Machine-learning estimates, not calculations

SiC (silicon carbide) (P6₃mc), Co diffusing interstitially, 4H, 1+ charge state
functional: ML-r2SCAN meta-GGA
migration barrier: 2.23 eV

HfO₂ (hafnium oxide) (Pca2₁), Ru diffusing interstitially, polar orthorhombic, 3+ charge state
functional: ML-estimated HSE06 hybrid DFT
migration barrier: 3.31 eV